Learned estimates of DFT results for possibly hypothetical materials (not calculations)

crystal & symmetry & case & theory & E$_{surf}$ [J/m²] \\
\hline
Fe4Sc & Cmmm & (010) surface & ML-r²SCAN & 2.0 \\
Ca$_5$SnS$_6$(100) & C2/m & - & ML-r²SCAN & 0.4 \\
Cr$_2$TiSe$_4$(20$\bar{1}$) & Cm & - & ML-r²SCAN+rVV10 & 0.6 \\
Ba$_{10}$SrCaSe$_{12}$($\bar{1}$11) & P$\bar{1}$ & - & ML-r²SCAN+rVV10 & 0.5 \\
Tc$_2$Os$_3$B(10$\bar{1}$0) & P$\bar{6}$m2 & - & ML-r²SCAN & 3.3 \\
CrMn$_2$Fe$_6$(110) & C2/m & - & ML-r²SCAN & 2.3 \\
Cs$_{12}$Cu$_5$V$_6$O$_{24}$(100) & P2$_1$ & - & ML-r²SCAN+U & 0.2 \\
SrAgCuSiSe4 & I-4 & (101) surface & ML-r²SCAN+rVV10 & 0.5 \\
MgSnSi$_2$As$_2$(100) & Cmc2$_1$ & - & ML-r²SCAN & 0.6 \\
LuCo$_2$Ge$_2$(104) & I4/mmm & - & ML-r²SCAN & 1.5 \\
MgHg$_4$Te$_5$(11$\bar{2}$0) & P3m1 & - & ML-r²SCAN+rVV10 & 0.3 \\
Hg$_6$PdHf$_5$I$_{36}$(11$\bar{2}$0) & P321 & - & ML-r²SCAN & 0.1 \\